Estimates, from a fitted model

Columns: ML-estimated Young modulus [GPa]; ML-estimated total thermal conductivity [W/(m K)]
Cu2Ga0.07Si0.93Se3 | 62 1.52
La0.05O1.926Zr0.95 | 217 4.53
Ti0.9Y0.1C | 411 26.1
C2GeHf3 | 304 28.4
Mn2.69Co0.62Ge0.9Si0.1 (No. 194) | 184 5.1
Mo3Nb2 | 246 125
Zr4.4928Ho0.4992Si2.416Al0.592 | 189 12.3
LiMn2F4 | 69 2.67
Nb3H7C7N3 | 73 10.1
Ga3Hf2S7 | 55 2.67
GdV2 (No. 227) | 66 10.7
Cr0.24Fe0.76 | 237 21.4
AlC5HfNbTaZr | 397 16.6
InCuSb | 73 27.0
Ba0.42Ni4Sb11.08Sn0.92 | 109 12.7
Ta0.33Fe0.67 | 281 12.8
H4N2SeZn | 31.9 2.13
MoTaV | 185 47.7
GeMn2 | 136 7.0
In4Sb | 33.3 23.8
Ba0.42Ni4Sb4.1Sn7.9 | 105 25.0
NbPbF7 (P21) | 48.0 0.86
Fe0.98Zn0.02N0.91 | 173 27.1
Au18F11 | 32.2 2.31